AgMg(110) on GeO2(0001) (quartz structure)
functional: ML-r²SCAN+rVV10 with HSE06 band edges
Ec − EF at the interface: 0.3 eV

Zn(0001) on a Li3PO4(010) (lithiophosphate type) substrate
functional: ML-r²SCAN+rVV10 with HSE06 band edges
Ec − EF at the interface: 4.3 eV

Ni(111) on a LaScO3(100) (orthorhombic perovskite type) substrate
functional: ML-r²SCAN+rVV10 with HSE06 band edges
Ec − EF at the interface: 2.4 eV

Ta(110) on LiGaO2(100) (β-NaFeO2 structure)
functional: ML-r²SCAN+rVV10 with HSE06 band edges
Ec − EF at the interface: 0.9 eV